Estimated by a model fitted to DFT

formula & system & functional & result \\
\hline
monoclinic HfO2 & complex formed by a Hf vacancy and a Li atom occupying a Hf lattice site & ML-HSE & binding energy Eb ((Li_Hf–V_Hf)[-] from Li_Hf[-] + V_Hf[0], positive if bound) 1.42 eV \\
α-Al2O3 & complex formed by a Zn atom occupying an Al lattice site and an As atom occupying an O lattice site & estimated HSE & binding energy Eb (p-type limit, EF = Ev, positive if bound) 2.35 eV \\